# Neural-network predictions for real and hypothetical materials

At the ML-r2SCAN + SOC level, orthorhombic Cs₂Th₂S₅ in #64 shows a conduction-band spin-splitting coefficient α of 0.0000 eV Å.

According to ML-r2SCAN, CaNd4YPt4 in P-6m2 has an imaginary dielectric function ε2 (interband only) at 2 eV of 13.9.

At the ML-r2SCAN+rVV10 and r2SCAN level, tetragonal CdInAlTe₄ in #82 shows a largest thickness-shear coupling k² of 1.0 %.

According to ML-r2SCAN, C8H12O4 in P-1 has a maximum polar-mode LO frequency ωLO of 3319 cm⁻¹.

According to ML-r2SCAN, cubic Rh₆Ga₂B in #225 has an imaginary dielectric function ε2 (interband only) at 2 eV of 30.2.

At the ML-r2SCAN level, hexagonal VFeC in #189 shows a largest magnetic moment from the spin density integrated over an atomic sphere of 1.93 μ_B.

According to ML-r2SCAN+rVV10 shifted to the HSE06 gap, Na2TlSnCl8 in P-1 has an optical anisotropy Δn (589 nm) of 0.166.

At the ML-r2SCAN + SOC level, CsVO2(NO3)2 in P212121 shows an energy separation of the spin-split conduction bands of 0.0 meV.